At the ML-r2SCAN meta-GGA level, an amorphous SiO2/HfO2 gate stack with 50% Eu–50% Gd oxide dipole layer (remark: a learned potential made the glass; this method failed a lab check; the HfO2 is largely crystalline) shows a ΔVT of -0.451 V.

At the ML-r2SCAN+rVV10 with HSE06 band edges level, the WSi2N4 monolayer/Pb(110) interface (remark: this method failed a lab check) shows an electron Schottky barrier of 0.63 eV.

According to ML-r2SCAN+rVV10 with HSE06 band edges, a Li vacancy in tetragonal lithium manganese sulfide (Li6MnS4) in I-4m2 (under the most favorable growth conditions for the defect) (remark: further charges may be stable) has a formation energy ΔEf with the Fermi level at the center of the bandgap of -0.04 eV.

At the ML-r2SCAN meta-GGA level, largely disordered Zr3Ti/HfO2, with 4.5 interfacial O atoms per nm² (remark: a learned potential made the glass; this method failed a lab check) shows an effective work function (EWF) of 3.56 eV.

According to ML-HSE06+SOC, the AlAs0.1875P0.5Sb0.3125–In0.0625Ga0.9375As heterointerface grown on GaAs(001) (remark: this method failed a lab check) has a CBO (In0.0625Ga0.9375As relative to AlAs0.1875P0.5Sb0.3125) of -0.04 eV.

At the ML-HSE06 hybrid DFT level, triclinic Ba3Si2B6O16 in P-1 shows an electronic dielectric constant of 2.80.

At the ML-r2SCAN+rVV10 level, a-(ZrO2)0.581(Al2O3)0.29(HfO2)0.129 (remark: a learned potential made the glass) shows a formation energy of -3.49 eV/atom.

According to ML-r2SCAN+rVV10, Al4Bi3As in I-42m has a B0 of 53 GPa.

According to ML-r2SCAN+D3, a-As19Sb25Se56 (remark: a learned potential made the glass) has a formation energy of -0.10 eV/atom.

At the ML-r2SCAN with HSE06 band edges level, N vacancy in Ti3N4 in Fd-3m (remark: further charges may be stable) shows a transition level ε(0/+) measured from the VBM of 1.36 eV.

According to ML-r2SCAN meta-GGA, BaAcO(BO3) in P-6m2 has a predicted bandgap of 3.70 eV.

According to ML-r2SCAN with HSE06 band edges, Al replacing Ge in orthorhombic lithium orthogermanate in Cmcm (under the most favorable growth conditions for the defect) (remark: further charges may be stable) has a formation energy ΔEf with the Fermi level at the center of the bandgap of -0.01 eV.

At the ML-r2SCAN with HSE06's shift level, a-(SiO2)0.69(ZnO)0.22(GeO2)0.09 (remark: a learned potential made the glass; this method failed a lab check) shows a predicted Tauc optical gap of 5.01 eV.

At the ML-r2SCAN meta-GGA level, SrMg2InGa in Imm2 shows a Drude plasma frequency of 4.80 eV.

At the ML-r2SCAN+rVV10 level, the Mg(0001) [P6_3/mmc]/MnPt(110) [P4/mmm] interface (remark: this method failed a lab check) shows a work of separation of 2.77 J/m^2.

At the ML-RPBE level, the (10-11) surface of NaBaPdH3 in P63/mmc shows a hydrogen adsorption energy calculated with the RPBE functional of 0.11 eV.

According to ML-HSE06 hybrid DFT, rhombohedral manganese gallium niobium oxide (Mn2GaNbO6) in R3 has an electronic dielectric constant of 4.65.

At the ML-r2SCAN meta-GGA level, hexagonal Y3IrPd2Sn3 intermetallic in P-62m shows a Drude plasma frequency of 3.33 eV.

At the ML-r2SCAN meta-GGA level, tetragonal titanium niobium yttrium boride (Ti3Nb2YB4) in P-42m shows a modulus of rigidity (G) of 100 GPa.

According to ML-r2SCAN meta-GGA, Mn4Cr4Re4Si23 in P43 has a formation energy from the elements of -0.27 eV/atom.

According to ML-r2SCAN+rVV10, a (010)-oriented surface of orthorhombic Ca3Tl8Te3Se12 in Cmm2 has a valence band maximum below the vacuum level of 4.74 eV.

At the ML model of a dielectric-dependent hybrid+SOC level, the β-Al0.25Ga1.75O3–β-In0.5Ga1.5O3 heterointerface grown on β-Al0.75In0.5Ga0.75O3(−201) (remark: this method failed a lab check) shows a CBO (β-In0.5Ga1.5O3 relative to β-Al0.25Ga1.75O3) of -0.21 eV.

At the ML-r2SCAN+rVV10 level, the SnF4(001) [I4/mmm]/Ni3S2(10-11) [R32] interface (remark: this method failed a lab check) shows a work of separation of 0.45 J/m^2.

At the ML-r2SCAN+rVV10 with HSE06 band edges level, Fm-3m PbSe(100) on P-3m1 SnSe2(0001) shows a VBO (PbSe relative to SnSe2) of 1.25 eV.

At the ML-HSE06 hybrid DFT level, Sr3Al4CuAg8Sb in Pm shows a predicted bandgap of 0.00 eV.

According to ML-HSE06 hybrid DFT, rhombohedral La2CF in R-3m has a predicted bandgap of 0.00 eV.

According to ML-r2SCAN meta-GGA, LaHfNbO6 in P-31c has a mh of 2.46 m0.

At the ML-r2SCAN+rVV10 with HSE06 band edges level, P-3m1 La2O2Se(0001) on P63mc CdS(0001)A shows a VBO (La2O2Se relative to CdS) of 0.49 eV.

At the ML-HSE06 on a learned potential's paths level, Zn migration by the interstitial mechanism in MgZn2O3 in R-3m (charge: 2, path: the easiest) shows a diffusion energy barrier of 0.51 eV.

According to ML-r2SCAN+U, monoclinic sodium cerium tantalum oxide (NaCe2TaO6) in P2_1/c has a B0 of 116 GPa.

According to ML-r2SCAN+rVV10, CuGaCr4Te8 in F-43m has a Drude plasma frequency of 0.67 eV.

According to ML-r2SCAN+rVV10, monoclinic C13H16O3 in P2_1 has a mh of 10.7 m0.